Estimated by a model fitted to DFT

Calculations on Nb3Al2C(110) deposited on Cs2SnCl6(110) with ML-estimated r2SCAN+rVV10 (remark: this method failed a lab check: work of separation) yield an ideal work of separation of 1.3 J m-2.

With ML-estimated r2SCAN+rVV10, we obtain for Y3Ge5(001) deposited on LaLuO3(001) (remark: this method failed a lab check: work of separation) an ideal work of separation of 1.2 J m-2.

With ML-estimated r2SCAN+rVV10, we obtain for TaS2(0001) deposited on Ca3GeO(110) (remark: this method failed a lab check: work of separation) an ideal work of separation of 1.7 J m-2.

With ML-estimated r2SCAN+rVV10, we obtain for KZnF3(110) deposited on Lu2Ti2O7(110) an ideal work of separation of 1 J m-2.

Calculations on HoTl(110) deposited on cubic C(110) with ML-estimated r2SCAN+rVV10 (remark: this method failed a lab check: work of separation) yield an ideal work of separation of 3.3 J m-2.

With ML-estimated r2SCAN+rVV10, we obtain for Pm-3m NiAl(110) on R-3m KPrTe2(0001) (remark: this method failed a lab check: work of separation) an ideal work of separation of 0.4 J m-2.

With ML-estimated r2SCAN+rVV10, we obtain for CdF2(110) deposited on Li2Te(110) an ideal work of separation of 1.1 J m-2.

With ML-estimated r2SCAN+rVV10, we obtain for YGe3(010) deposited on CaIn2P2(10-12) (remark: this method failed a lab check: work of separation) an ideal work of separation of 1.9 J m-2.

With ML-estimated r2SCAN+rVV10, we obtain for Ni5Ge3(110) deposited on Sr(10-11) an ideal work of separation of 2.2 J m-2.

Calculations on K2PtCl6(100) deposited on AlAs(110) with ML-estimated r2SCAN+rVV10 yield an ideal work of separation of 0.3 J m-2.

With ML-estimated r2SCAN+rVV10, we obtain for FeSe2(010) deposited on Sm2O2Te(103) an ideal work of separation of 0.7 J m-2.

Calculations on AgCl(100) deposited on TiO2(112) [I41/amd] with ML-estimated r2SCAN+rVV10 yield an ideal work of separation of 0.6 J m-2.